# A fitted model's guesses for known or invented materials (not calculations)

K3SrYSe3O13 (space group No. 74) was studied in ML-r2SCAN, where its electronic permittivity equals 2.7.